formula & symmetry & method & remark & result \\
\hline
Zn3RuEr2 & R-3m & ML-r²SCAN, quasi-harmonic to first order & - & r2SCAN-calculated average linear thermal expansivity at T = 300 K 12.7 ×10⁻⁶ K⁻¹ \\
K(110)–KCl(001) interface & - & ML-r²SCAN+rVV10 & this method failed a lab check & interfacial cleavage energy 0.19 J/m^2 \\
amorphous boron-carbon-nitrogen-hydrogen (14 at.% B, 41 at.% C, 28 at.% N and 17 at.% H, ρ = 2.899 g/cm³) & - & ML-r2SCAN & a learned potential made the glass & low-frequency dielectric constant 7.8 \\
ZnIn2PbP4 & I-42m & ML-HSE06 & - & estimated band gap E_g 0.67 eV \\